Rough figures, taken from calculations and perturbed at random

The Mo_Nb-V_Nb pair in Nb (bcc) was studied in approximate r2SCAN, where its migration barrier (in all three dimensions) equals 1.09 eV.